A fitted model's guesses for possibly hypothetical materials

Within ML-r2SCAN with HSE06 band edges, a native bromine interstitial (Br_i) in Na6NBr3 (space group Ibca, no. 73) (remark: further charges may be stable) is found to have a charge-state transition level (0/1-) referenced to the VBM of 1.01 eV.